Predictions of a model fitted to DFT for materials that may not exist (not simulated directly).

[ML-r2SCAN+rVV10] orthorhombic Ag4Ba4Rb5O16 [Pmm2]: cohesive energy = 3.86 eV/atom
[ML-r²SCAN] NbCr2B2 [P4/mbm]: cohesive energy = 5.61 eV/atom
[ML-r²SCAN] rhombohedral Al3Rh3CoCr [R-3m]: cohesive energy = 5.18 eV/atom
[ML-r2SCAN+rVV10] orthorhombic BiNbO4 (bismuth orthoniobate) [Imm2]: cohesive energy = 5.73 eV/atom
[ML-r2SCAN+rVV10] orthorhombic ordered Cs2ScSbTe0.5Se4.5 [Pmmm]: cohesive energy = 3.66 eV/atom
[ML-r²SCAN] Fe3GaSi2 [P6/mmm]: cohesive energy = 4.52 eV/atom
[ML-r2SCAN+rVV10] orthorhombic ZnY7P2 [Pmc21]: cohesive energy = 4.71 eV/atom
[ML-r²SCAN] orthorhombic Ga2Au2Sr [Pnma]: cohesive energy = 3.49 eV/atom
[ML-r²SCAN] monoclinic V3Sr2Ge4 [P21/c]: cohesive energy = 4.10 eV/atom
[ML-r²SCAN] CoRuRhSi [P21/m]: cohesive energy = 5.60 eV/atom
[ML-r²SCAN] Ca5Rh6Ge6 [Im-3m]: cohesive energy = 4.69 eV/atom
[ML-r2SCAN+rVV10] Cs3Tl2V3Ag4Se12 [P63]: cohesive energy = 3.56 eV/atom
[ML-r²SCAN] tetragonal Mn2CuNi2SbPt2 [P4/mmm]: cohesive energy = 4.54 eV/atom
[ML-r²SCAN] cubic CdPd2Zr [Fm-3m]: cohesive energy = 4.37 eV/atom
[ML-r²SCAN] Sr2Pd2Ge3 [Cmcm]: cohesive energy = 4.03 eV/atom
[ML-r2SCAN+rVV10] (TeF3)(BF4) [R3]: cohesive energy = 4.25 eV/atom
[ML-r²SCAN] monoclinic ThCaSi3P6O24 [Pc]: cohesive energy = 5.96 eV/atom
[ML-r²SCAN] Y3NiZn3Ge2 [P-62m]: cohesive energy = 3.92 eV/atom
[ML-r²SCAN] hexagonal Ga3Sc2Hf3 [P63/mcm]: cohesive energy = 4.97 eV/atom
[ML-r²SCAN] ZnSnO2F2 [Pmmm]: cohesive energy = 4.21 eV/atom
[ML-r²SCAN] Ca2Ni4Mo3Ge [P-4m2]: cohesive energy = 4.45 eV/atom
[ML-r²SCAN] orthorhombic Zn8Au2Zr [Immm]: cohesive energy = 2.39 eV/atom
[ML-r²SCAN] orthorhombic PdRhLa2 [Pmc21]: cohesive energy = 5.20 eV/atom
[ML-r²SCAN] Y2Zr6N9 [P-31m]: cohesive energy = 6.89 eV/atom
[ML-r²SCAN] hexagonal Li7Si8Ni8Sn2Te10 [P63/mmc]: cohesive energy = 3.80 eV/atom
[ML-r²SCAN] triclinic Cu5In2TiK2F22 [P-1]: cohesive energy = 4.11 eV/atom
[ML-r²SCAN] orthorhombic Sn15Cu48Cr [Fmm2]: cohesive energy = 3.72 eV/atom
[ML-r²SCAN] tetragonal ZnNiRh2Sr [P4/nmm]: cohesive energy = 4.00 eV/atom
[ML-r²SCAN] tetragonal Os2CaP2 [I4/mmm]: cohesive energy = 5.80 eV/atom
[ML-r²SCAN] hexagonal Pd2Cu2Ga6PrCa4 [P6/mmm]: cohesive energy = 3.62 eV/atom
[ML-r²SCAN] triclinic Sm3Mg3Ca [P-1]: cohesive energy = 2.85 eV/atom
[ML-r²SCAN] trigonal Hf2N2Te [P-3m1]: cohesive energy = 6.55 eV/atom